Estimates from a network trained on simulations for real and hypothetical materials

When W3B2 [R-3m] is calculated with ML-r2SCAN, the elastic constant (C44) is 217.5 GPa.